Rough figures, taken from calculations and perturbed at random

Compound	Symmetry	Case	Theory	Result
monoclinic HfO2	P21/c	Ca on Hf's site next to Ta on Hf's site	approximate HSE06	binding energy (positive if they attract) (Ca_Hf(-2) + Ta_Hf(-1) → Ca_Hf–Ta_Hf(-3)) 0.12 eV
sapphire (Al2O3)	-	pair made of Ge replacing Al and Mg replacing Al	approximate HSE06	binding energy (positive if they attract) (Ge_Al(-1) + Mg_Al(-1) → Ge_Al–Mg_Al(-2)) -0.34 eV
wurtzite GaN	P63mc	Ge on Ga's site next to P on N's site	approximate HSE06	binding energy (positive if they attract) (between neutral defects) 0.26 eV
4H-SiC	-	pair made of interstitial H and interstitial H	approximate HSE06	binding energy (positive if they attract) (H_i(-1) + H_i(+1) → H_i–H_i(0)) 1.83 eV
diamond cubic Si	Fd-3m, cubic	pair made of a substitutional Se dopant and interstitial Cl	approximate HSE06	binding energy (positive if they attract) (Se_Si(0) + Cl_i(+1) → Se_Si–Cl_i(+1)) 1.47 eV
monoclinic ZrO2	P21/c	F on O's site next to Ge on Zr's site	approximate HSE06	binding energy (positive if they attract) (F_O(+1) + Ge_Zr(0) → F_O–Ge_Zr(+1)) -0.11 eV